# Neural-network predictions for possibly hypothetical materials

CsLiAl2Br8 (P1); ML-r²SCAN + SOC; valence spin splitting coefficient α 0.1117 eV Å
Ba2YInTe4 (P2/m); ML-r²SCAN + SOC; valence spin splitting coefficient α 0.0000 eV Å
LaNi2O4K (P-1); ML-r²SCAN + SOC; valence spin splitting coefficient α 0.0000 eV Å
NaLi2PaSe4 (P2/m); ML-r²SCAN + SOC; valence spin splitting coefficient α 0.0000 eV Å
Lu6HgGe3Mo3Se18 (P2_1); ML-r²SCAN + SOC; valence spin splitting coefficient α 0.1902 eV Å
Be2SnO4 (Cmmm); ML-r²SCAN + SOC; valence spin splitting coefficient α 0.0000 eV Å
Cs2MgPo2 (Ibam); ML-r²SCAN + SOC; valence spin splitting coefficient α 0.0000 eV Å
Rb2SeI2F4 (I4/m); ML-r²SCAN + SOC; valence spin splitting coefficient α 0.0000 eV Å
GdAg3Se3 (R-3); ML-r²SCAN + SOC; valence spin splitting coefficient α 0.0000 eV Å
Ca9Bi2Te3O21 (P42_12); ML-r²SCAN + SOC; valence spin splitting coefficient α 0.0796 eV Å
Rb3Ag3Bi2 (R3); ML-r²SCAN + SOC; valence spin splitting coefficient α 0.2582 eV Å
CdC4N2H4Cl2 (C2/m); ML-r²SCAN + SOC; valence spin splitting coefficient α 0.0000 eV Å
Hg14H18Cl2N6S6Pd (P-1); ML-r²SCAN + SOC; valence spin splitting coefficient α 0.0000 eV Å
C10H10N8Ni (C2/c); ML-r²SCAN + SOC; valence spin splitting coefficient α 0.0000 eV Å
Cs2PuCu2Se4 (C2/m); ML-r²SCAN + SOC; valence spin splitting coefficient α 0.0000 eV Å
Cs2Cd3S4 (Ibam); ML-r²SCAN + SOC; valence spin splitting coefficient α 0.0000 eV Å
PbGdCuSe3 (Cmcm); ML-r²SCAN + SOC; valence spin splitting coefficient α 0.0000 eV Å
Ca2PdTiO6 (Fm-3m); ML-r²SCAN + SOC; valence spin splitting coefficient α 0.0000 eV Å
Cs3HgCd2F9 (P-1); ML-r²SCAN + SOC; valence spin splitting coefficient α 0.0000 eV Å
Sr4Li2ZrTeN4 (Cmcm); ML-r²SCAN + SOC; valence spin splitting coefficient α 0.0000 eV Å
C6H6ClN5 (P2_1); ML-r²SCAN + SOC; valence spin splitting coefficient α 0.0851 eV Å
NaBeSbCl4 (P21/m); ML-r²SCAN + SOC; valence spin splitting coefficient α 0.0000 eV Å
osmium tetracarbonyl dichloride (OsC4O4Cl2) (C2/c); ML-r²SCAN + SOC; valence spin splitting coefficient α 0.0000 eV Å
C8H7BaNO5 (P-1); ML-r²SCAN + SOC; valence spin splitting coefficient α 0.0000 eV Å